Estimated by a model fitted to DFT

Crystal  Functional  Remark  Work of separation [J m⁻²]
LaNi2(100)/rhombohedral molybdenum disulfide (0001) junction  ML-predicted r2SCAN+rVV10  this method failed a lab check: work of separation  1.37
zirconium monosulfide (001)/Ni3Sn4(100) junction  ML-predicted r2SCAN+rVV10  -  1.58
PrHg(110)/SiC2N4(110) junction  ML-predicted r2SCAN+rVV10  this method failed a lab check: work of separation  1.07
TmAu(100)/iridium trifluoride (10-14) junction  ML-predicted r2SCAN+rVV10  this method failed a lab check: work of separation  5.17
palladium(100)/V6Si5(110) junction  ML-predicted r2SCAN+rVV10  -  4.66
P6/mmm TaB2(0001) on Pm-3m ZrRh3(111)  ML-predicted r2SCAN+rVV10  -  5.53
molybdenum digermanide (001)/terbium phosphate (100) junction  ML-predicted r2SCAN+rVV10  this method failed a lab check: work of separation  1.06
P6/mmm LaGa2(0001) on I4/mcm TiSb2(110)  ML-predicted r2SCAN+rVV10  -  2.15
film of niobium(110) on yttrium tantalate (−111)  ML-predicted r2SCAN+rVV10  this method failed a lab check: a work of adhesion's change between two substrates  1.85
Pnma Co2Si(001) on P42/mnm ZnF2(101)  ML-predicted r2SCAN+rVV10  this method failed a lab check: work of separation  0.96
MgCu2(110)/cesium(110) junction  ML-predicted r2SCAN+rVV10  -  0.77
lanthanum monosulfide (100)/praseodymium hexaboride (111) junction  ML-predicted r2SCAN+rVV10  -  1.2
I4/mmm Hf3Te2(001) on I-42m Zr3GeO8(101)  ML-predicted r2SCAN+rVV10  this method failed a lab check: work of separation  0.42
copper disulfide (100)/LaPt2(110) junction  ML-predicted r2SCAN+rVV10  -  2.15
Hf3Ge2(110)/Sr2SnS4(010) junction  ML-predicted r2SCAN+rVV10  this method failed a lab check: work of separation  2.14
film of CuAu(101) on scandium disilicate (110)  ML-predicted r2SCAN+rVV10  this method failed a lab check: a work of adhesion's change between two substrates  0.66
tantalum disulfide (0001)/tin telluride (111) junction  ML-predicted r2SCAN+rVV10  this method failed a lab check: work of separation  0.58
Co2MnSi(110)/Ni2In3(01-11) junction  ML-predicted r2SCAN+rVV10  -  2.52
lanthanum fluoride selenide (10-10)/cesium azide (100) junction  ML-predicted r2SCAN+rVV10  -  0.42
scandium dodecaboride (110)/boron subphosphide (10-11) junction  ML-predicted r2SCAN+rVV10  this method failed a lab check: work of separation  4.34
SrMg(110)/barium zirconate (110) junction  ML-predicted r2SCAN+rVV10  this method failed a lab check: work of separation  1.57
film of AgMg(110) on diniobium carbide (0001)  ML-predicted r2SCAN+rVV10  this method has passed no lab check, and failed one on pairs that react  3.21
Ba3Nb2O8(0001)/magnesium bromide (0001) junction  ML-predicted r2SCAN+rVV10  -  0.22
tantalum monoboride (010)/iridium triantimonide (110) junction  ML-predicted r2SCAN+rVV10  this method failed a lab check: work of separation  3.83
I4/mcm CuAl2(211) on R-3m PdCoO2(0001)  ML-predicted r2SCAN+rVV10  -  5.23
LaGa2(10-11)/tungsten monoboride (001) junction  ML-predicted r2SCAN+rVV10  -  2.57
I-42d CuAlSe2(110) on I-42d CuInS2(110)  ML-predicted r2SCAN+rVV10  -  1.3
CaAg(010)/sodium(110) junction  ML-predicted r2SCAN+rVV10  -  0.64
film of AgMg(110) on hafnium monosilicide (210)  ML-predicted r2SCAN+rVV10  this method has passed no lab check, and failed one on pairs that react  2.14
cobalt aluminide (110)/zirconium disilicide (021) junction  ML-predicted r2SCAN+rVV10  -  3.34
yttrium diboride (11-20)/LaMg(100) junction  ML-predicted r2SCAN+rVV10  -  2.29
titanium nitride (100)/potassium hexachlorostannate (111) junction  ML-predicted r2SCAN+rVV10  this method failed a lab check: work of separation  0.65